(311)-oriented LaMnNi4 surface [F-43m, No. 216] by ML-r2SCAN meta-GGA → surface energy σ 1.5 J m-2
(120)-oriented AlO6Sc3 surface [Pna21, No. 33] by ML-r2SCAN meta-GGA → surface energy σ 1.5 J m-2
Cr2SiTe4 [Fd-3m, No. 227] by ML-GGA-PBEsol → estimated bandgap 0.0 eV
ZrO2 covered by Pd3Ni by ML-r2SCAN meta-GGA (remark: a learned potential made the glass; this method failed a lab check) → effective work function 4.8 eV